Estimates, from a fitted model

Columns: ML-estimated modulus of compression [GPa]; ML-estimated volume per atom [Å³ per atom]; ML-estimated coefficient of thermal conductivity [W/mK]
Ga2Ge2O7 [C2/m] 137, 11.5, 9
MgCo₂Se₄ 78, 19.2, 2.7
Pb₂Cd 39.6, 27, 27
RbMnCl₃ (rubidium manganese trichloride) 24.1, 27, 1.2
ZrC0.693Ge0.297 178, 14.9, 27
SiMo₅Rh₂ 271, 14.5, 10
Al0.9Ga0.1N 206, 10.6, 28
La0.14Co4Sb10.512Bi1.168 95, 23, 4.7
CdSb6I2O21 65, 13.8, 2.2
Ag₂CoZnO₄ 135, 11.9, 3.6
Ta₀.₀₅Nb₀.₉₅Ge₂ 158, 16.3, 15
Co₀.₈₇Fe₀.₁₃O 175, 9.9, 5.7
As₇ScTe₉ 38.6, 28, 0.9
Na(CuSb₃)₄ 59, 25, 4.9
CsIn₄ 25.5, 33, 20
Nb3AgSe8 59, 22, 2.0